ordered Sr₀.₅Ca₀.₅SnP in P4mm by ML-r2SCAN+rVV10 → electronic DOS at the Fermi energy 0.24 per eV per atom
Ca3Mg9V2Ge10 in P3m1 by ML-DFT (r2SCAN) → electronic DOS at the Fermi energy 0.20 per eV per atom
As₃BiPt₄Sr₂ in P4̄m2 by ML-DFT (r2SCAN) → electronic DOS at the Fermi energy 0.50 per eV per atom
Nb₈Ni₂Pt in P4/nmm by ML-DFT (r2SCAN) → electronic DOS at the Fermi energy 0.9 per eV per atom
AgPt₂Ru in R3̄m by ML-DFT (r2SCAN) → electronic DOS at the Fermi energy 0.9 per eV per atom
FSc₈Se₄Si₃ in R3̄m by ML-DFT (r2SCAN) → electronic DOS at the Fermi energy 0.35 per eV per atom
CaCu₈LaTc₂ in I4/mmm by ML-DFT (r2SCAN) → electronic DOS at the Fermi energy 0.51 per eV per atom
YV2Te4 in Cm by ML-DFT (r2SCAN) → electronic DOS at the Fermi energy 0.35 per eV per atom
MgSc₂Sn₂ in Cmc2₁ by ML-DFT (r2SCAN) → electronic DOS at the Fermi energy 0.34 per eV per atom
BaSb2Pd4Au19 in C2/m by ML-DFT (r2SCAN) → electronic DOS at the Fermi energy 0.31 per eV per atom
Ni₄Sb₉Sn₃ in Cm by ML-DFT (r2SCAN) → electronic DOS at the Fermi energy 0.32 per eV per atom
AgAu₅Pd₆ in Cmmm by ML-DFT (r2SCAN) → electronic DOS at the Fermi energy 0.48 per eV per atom
MoNb₈Rh₂Zn in Pm by ML-DFT (r2SCAN) → electronic DOS at the Fermi energy 0.66 per eV per atom
Al₂La₃Sn in P3̄m1 by ML-DFT (r2SCAN) → electronic DOS at the Fermi energy 0.38 per eV per atom
ScAgAs2 in P4/mmm by ML-DFT (r2SCAN) → electronic DOS at the Fermi energy 0.28 per eV per atom
GaP₂Pd₄Sn in P6̄m2 by ML-DFT (r2SCAN) → electronic DOS at the Fermi energy 0.36 per eV per atom
Al₄CuRu₂Y₄ in R3̄m by ML-DFT (r2SCAN) → electronic DOS at the Fermi energy 0.65 per eV per atom
B₆BiLa₃N₆ in C2/m by ML-DFT (r2SCAN) → electronic DOS at the Fermi energy 0.10 per eV per atom
Pr5Tl3 in I4/m by ML-DFT (r2SCAN) → electronic DOS at the Fermi energy 0.7 per eV per atom
Al₄CuSr in P2₁/m by ML-DFT (r2SCAN) → electronic DOS at the Fermi energy 0.29 per eV per atom
DyLa₃Re in Cmcm by ML-DFT (r2SCAN) → electronic DOS at the Fermi energy 1.0 per eV per atom
InTaZr in Fmmm by ML-DFT (r2SCAN) → electronic DOS at the Fermi energy 0.56 per eV per atom
Sc12Ni6Cu in Im-3 by ML-DFT (r2SCAN) → electronic DOS at the Fermi energy 1.0 per eV per atom
Ca₈Cu₂Mg in C2/m by ML-DFT (r2SCAN) → electronic DOS at the Fermi energy 0.8 per eV per atom
RhTi₂U in Fm3̄m by ML-DFT (r2SCAN) → electronic DOS at the Fermi energy 1.1 per eV per atom
MgMn2Ga2 in Pmmn by ML-DFT (r2SCAN) → electronic DOS at the Fermi energy 0.36 per eV per atom
PdSc₃ in Cmcm by ML-DFT (r2SCAN) → electronic DOS at the Fermi energy 0.9 per eV per atom
CaSc2Ag3 in P4/mmm by ML-DFT (r2SCAN) → electronic DOS at the Fermi energy 0.7 per eV per atom
CRuTiZn in P4mm by ML-DFT (r2SCAN) → electronic DOS at the Fermi energy 0.34 per eV per atom
Ge₄NW₆ in C222 by ML-DFT (r2SCAN) → electronic DOS at the Fermi energy 0.41 per eV per atom
Al₁₂Co₃Ni₂Y in P422 by ML-DFT (r2SCAN) → electronic DOS at the Fermi energy 0.32 per eV per atom
Cu2Ag3TaS8 in Pmma by ML-DFT (r2SCAN) → electronic DOS at the Fermi energy 0.44 per eV per atom